{"formula": "orthorhombic Ni2Zn5Ca", "sg": "Immm, orthorhombic", "xc": "ML-DFT-r2SCAN", "width of hyperbolic range [eV]": 0.000}
{"formula": "tetragonal AgPd4Sc5", "sg": "P4/mmm, tetragonal", "xc": "ML-DFT-r2SCAN", "width of hyperbolic range [eV]": 0.000}
{"formula": "trigonal GaCa3Sb", "sg": "P3m1, trigonal", "xc": "ML-r2SCAN+rVV10", "width of hyperbolic range [eV]": 0.023}
{"formula": "tetragonal RhPt2Co", "sg": "I-4m2, tetragonal", "xc": "ML-DFT-r2SCAN", "width of hyperbolic range [eV]": 0.000}
{"formula": "SrTiAl2SiRu", "sg": "Pm", "xc": "ML-DFT-r2SCAN", "width of hyperbolic range [eV]": 0.000}
{"formula": "orthorhombic Ga4RhIr3", "sg": "Pmmm, orthorhombic", "xc": "ML-DFT-r2SCAN", "width of hyperbolic range [eV]": 0.000}
{"formula": "SrSc3Bi6Pd8", "sg": "P21/m", "xc": "ML-DFT-r2SCAN", "width of hyperbolic range [eV]": 0.000}
{"formula": "CaPd3Cu4", "sg": "P4/mmm", "xc": "ML-DFT-r2SCAN", "width of hyperbolic range [eV]": 0.000}